Estimates, from a fitted model

# ML-estimated Debye temperature [K]; ML-estimated formation enthalpy [eV/at.]; ML-estimated volume per atom [Å³/atom]; ML-estimated coefficient of thermal conductivity [W/(m K)]; ML-estimated highest optical phonon frequency [cm⁻¹]
LuAuNi0.75Cu3.25 = 265 -0.31 14.6 36.7 286
Ga5S12Y3 = 321 -1.47 22 2.19 407
SrAs = 252 -1.20 31 2.12 226
Rb2Er2Mo3Se2O17 = 263 -2.23 15.8 1.51 987
Mn2TlS2 = 201 -0.79 21 2.08 329
CoCr2Ge2Nd = 365 -0.44 16.4 3.00 296
C2Ir2Nb = 336 -0.19 11.7 19.6 752
Co0.6Fe0.4Sb2O4F0.49 = 281 -1.53 14.9 1.57 758